Surrogate-model predictions for materials that may not exist (not simulated directly).

1. Ac12O20Th(110) [I23, no. 197], from the bulk band edges: ML-hybrid DFT (HSE06) ionization energy 4.94 eV
2. F6Na2Th(0001) [P321, no. 150], from the bulk band edges: ML-hybrid DFT (HSE06) ionization energy 10.26 eV
3. Hg2MgS3(010) [Cmc2_1, no. 36], from the bulk band edges: ML-hybrid DFT (HSE06) ionization energy 6.65 eV
4. Bi2O6Ra(0001) [P6_3/mcm, no. 193], from the bulk band edges: ML-hybrid DFT (HSE06) ionization energy 5.92 eV
5. GaP [F-43m], (111) surface, from the bulk band edges: ML-r²SCAN+rVV10 ionization energy 5.14 eV
6. CrMg5S6(100) [C2/m, no. 12], from the bulk band edges: ML-r²SCAN+rVV10 ionization energy 3.94 eV
7. Sr10Mg2Cu3Br6Cl4O10 [P3], (0001) surface, from the bulk band edges: ML-hybrid DFT (HSE06) ionization energy 7.25 eV
8. Ga4Mg2O18Si5(111) [Cccm, no. 66], from the bulk band edges: ML-hybrid DFT (HSE06) ionization energy 8.79 eV